Estimated by a model fitted to DFT

1. bixbyite In2O3 in Ia-3, Ba on In's site next to Mo on In's site: ML-predicted hybrid DFT (HSE06) (remark: shallow levels aren't counted) (+2/+1) charge transition level above the VBM 2.02 eV
2. corundum (Al2O3), K interstitial defect paired with the O self-interstitial (K_i–O_i): ML-hybrid DFT (HSE06) (remark: shallow levels aren't counted) (+1/−1) charge transition level above the VBM 3.73 eV